# Machine-learning estimates for materials that may not exist (not simulated directly)

According to ML-r²SCAN+rVV10 with HSE06 band edges, a manganese arsenide (10$\bar{1}$0)/molybdenum trioxide (100) stack (remark: this method failed a lab check) has an electron barrier of 0.3 eV.